Properties predicted by machine learning for possibly hypothetical materials.

formula & space group & method & net magnetization [μB/atom] \\
\hline
Na$_{2}$Te (sodium telluride) & P6$_{3}$/mmc & ML-HSE06+D3 & 0.000 \\
Co$_{7}$Sb$_{3}$ & C2/m & ML-r2SCAN meta-GGA & 1.041 \\